# Surrogate-model predictions (not simulated directly)

According to ML-r²SCAN with HSE06 band edges, a lithium dopant on a zinc site (Li_{Zn}) in garnet-type Ca3Zn3Te2O12 (growth conditions most conducive to defect formation) (remark: further charges may be stable) has a defect formation energy at mid-gap of 0.53 eV.